Neural-network predictions for known or invented materials

Calculations on the In0.75Ga0.25As0.3125P0.6875–InAlN (56.25% In) heterointerface grown on InP(001) with ML-HSE06+SOC (remark: this method failed a lab check) yield a conduction band offset ΔEc (positive if lower in In0.75Ga0.25As0.3125P0.6875) of -0.01 eV.
Calculations on PdNiAs4 [Cm] with ML-r2SCAN+rVV10 yield a predicted bandgap of 0.00 eV.
Calculations on As on Te's site in Cu2MgSnTe4 [I-42m] (in the growth that favours it most) with ML-r2SCAN+rVV10 with HSE06 band edges (remark: further charges may be stable) yield a defect formation energy at mid-gap of 0.80 eV.
Calculations on F-43m ZnS(100) on Pca21 CoAsS(010) with ML-r2SCAN+rVV10 with HSE06 band edges yield a valence band offset ΔEv (positive if lower in CoAsS) of -0.58 eV.
Calculations on substitutional silicon on the rubidium site in Rb12AsN3 [C2] with ML-HSE06 (remark: further charges may be stable) yield a (+1/0) thermodynamic transition level above the valence band edge of 0.77 eV.
Calculations on GaY27B53(0001) [P-6m2] with ML-r2SCAN+rVV10 yield a specific surface energy of 2.11 J m⁻².
Calculations on Al3Dy [Pnma] with ML-r²SCAN yield a modulus of rigidity (G) of 58 GPa.
Calculations on U2CsO6 [Imma] with ML-HSE06 yield a high-frequency dielectric constant of 3.95.
Calculations on Lu3Ir on amorphous SiO2 with ML-r²SCAN (remark: a learned potential made the glass; this method failed a lab check) yield an effective work function of 3.25 eV.
Calculations on a missing selenium atom in Y3CeNa4Se8 [R-3m] with ML-DD-RSH-CAM (remark: further charges may be stable) yield a (0/-1) thermodynamic transition level above the valence band edge of 3.37 eV.
Calculations on the Hf3W–a-Al2O3 interface, with 7 O/nm² at the interface with ML-r²SCAN (remark: a learned potential made the glass) yield an unrelaxed W_sep of 2.59 J m⁻².
Calculations on the Pt3Sn (111)/BaO (110) (rock salt structure) interface with ML-r2SCAN+rVV10 with HSE06 band edges yield a Schottky barrier height for electrons of 1.20 eV.